Predictions of a model fitted to DFT for real and hypothetical materials (not simulated directly).

[ML-r2SCAN+rVV10] F-43m BN (110) grown on Pm-3m NdHg (110): d_min (film–substrate) = 2.4 Å
[ML-r2SCAN+rVV10] P2_1/c As2Se3 (010) grown on R-3m YOF (0001): d_min (film–substrate) = 3.0 Å
[ML-r2SCAN+rVV10] P6/mmm YGa2(10-11) on F-43m ZnSe(111)B, fit 4: d_min (film–substrate) = 2.4 Å
[ML-r2SCAN+rVV10] Fm-3m Pt (111) grown on C2/m NiPS3 (001): d_min (film–substrate) = 2.3 Å